{"formula": "ZnCo2Pt4Au", "sg": "R-3m", "xc": "ML-r2SCAN meta-GGA", "stiffness matrix element C13 [GPa]": 134}
{"formula": "BiLa3(BO3)4", "sg": "R32", "xc": "ML-r²SCAN shifted to the HSE06 gap", "birefringence at 589 nm": 0.05}
{"formula": "TiSiAg4HgS7", "sg": "P2_1", "xc": "ML-r2SCAN meta-GGA", "atomic volume [Å^3/atom]": 22}
{"formula": "Ir8Sb", "sg": "I4/mmm", "xc": "ML-r2SCAN meta-GGA", "atomic volume [Å^3/atom]": 15}